Estimates, from a fitted model

For each compound: ML-estimated band gap [eV]; ML-estimated mean atomic volume [Å^3]; ML-estimated characteristic Debye temperature [kelvins]
P₂S₄Sr, 3.0, 23.8, 250
Mn₀.₃Zn₀.₇Ga₂Se₄ (manganese zinc gallium selenide), 2.4, 24.3, 248
KZn6GeP5, 1.5, 19.62, 336
Mg2AgGaS4, 3.2, 21.9, 297
Ag₂FeTi₃Se₈ (silver iron titanium selenide) (P2₁, No. 4), 0.30, 21.4, 215
CeAgSe₂ (cerium silver selenide), 1.4, 25.0, 203
Dy₂O₇W₂, 0.40, 12.37, 411
Ca₂NiO₆Te, 3.7, 11.52, 489